Properties predicted by machine learning (not simulated directly)

When monoclinic GaBa2SiAs (space group P2_1/m) is calculated with ML-r²SCAN+rVV10 shifted to the HSE06 gap, the direct absorption coefficient at 589 nm is 34 per μm. We ran ML-r²SCAN+rVV10 shifted to the HSE06 gap on monoclinic C4H12F6Cl2Si (space group C2/c) and found that its direct absorption coefficient at 589 nm is 0 per μm. When tetragonal SnAl2MgSb4 (space group I-42m) is calculated with ML-r²SCAN+rVV10 shifted to the HSE06 gap, the direct absorption coefficient at 589 nm is 12 per μm. We ran ML-r²SCAN shifted to the HSE06 gap on rhombohedral AuCa2O2Br (space group R-3m) and found that its direct absorption coefficient at 589 nm is 0 per μm. We ran ML-r²SCAN+rVV10 shifted to the HSE06 gap on Li2Mn3ReTe6I12 (space group C2/m) and found that its direct absorption coefficient at 589 nm is 13 per μm. When C16H9ClF3N3O2 (space group Pc) is calculated with ML-r²SCAN+rVV10 shifted to the HSE06 gap, the direct absorption coefficient at 589 nm is 0 per μm. When monoclinic CaCd2Yb2Ge2O10 (space group P2_1/c) is calculated with ML-r²SCAN+U shifted to the HSE06 gap, the direct absorption coefficient at 589 nm is 0 per μm. We ran ML-r²SCAN shifted to the HSE06 gap on monoclinic Hg2GaBeKO5 (space group Cc) and found that its direct absorption coefficient at 589 nm is 0 per μm.